A fitted model's guesses for materials that may not exist (not calculations)

crystal  symmetry  system  functional  remark  result
amorphous Ni₀.₂₇Ge₀.₄₁B₀.₁₅P₀.₁₇  -  -  ML-r2SCAN meta-GGA  a learned potential made the glass  mass per unit volume 5.57 g/cm^3
Mg₂ZnSnS₂O₆  I4mm, #107  -  ML-r2SCAN+U  -  hole effective mass mh* 1.37 m_0
Sc₄Ti₁₁AsN₁₆ (001)  P4/mmm, #123  -  an ML model of the study of adsorption in HSE06+D4 (starting from r2SCAN's structures)  -  ΔE_ads of H (HSE06-D4) -0.64 eV
Ta4CoRu5  P-1  -  ML-r2SCAN meta-GGA  -  free-carrier plasma frequency 2.49 eV
Rh(111) coating on Ta₂O₅(111)  -  -  ML-r2SCAN+rVV10 with HSE06 band edges  -  n-type barrier height 1.47 eV
Al₇Mo  I4/mmm, #139  -  ML-r2SCAN meta-GGA  -  modulus of rigidity 64 GPa
Sc₂Te (101)  Pnma, #62  -  ML-r2SCAN+rVV10  -  E_vac − EF 3.46 eV
TaIn2Al  I-4m2  -  ML-r2SCAN meta-GGA  -  free-carrier plasma frequency 1.85 eV
CuSbS2  Pnma  (001) surface  ML-r2SCAN meta-GGA  -  ionization energy 5.02 eV
MnCd₁₁Pt₂₄  P2, #3  -  ML-r2SCAN+rVV10  -  E_f -0.35 eV/atom
Ti2Mo4CoGa  R-3m  (10-11) surface  ML-r2SCAN meta-GGA  -  surface energy γ 2.60 J/m^2
amorphous Hf₀.₇₈Zr₀.₁₃Nb₀.₀₉O₂.₀₄  -  -  ML-r2SCAN+rVV10  a learned potential made the glass  mass per unit volume 8.54 g/cm^3
amorphous SiO₂/HfO₂ with a mixed-oxide dipole layer (75% Ce, 25% Nb)  -  -  ML-r2SCAN meta-GGA  a learned potential made the glass; this method failed a lab check; the HfO2 is largely crystalline  ΔVth -0.467 V
AlNb gate electrode on a-HfO₂  -  -  ML-r2SCAN meta-GGA  a learned potential made the glass  unrelaxed W_sep 2.15 J/m^2
Ta₃Fe₅B₂  P4/mbm, #127  -  ML-r2SCAN meta-GGA  -  free-carrier plasma frequency 2.20 eV
Hf₂AlNi₁₂W (101̄0)  P6₃/mmc, #194  -  ML-DFT (PBEsol)  -  E_vac − EF 4.71 eV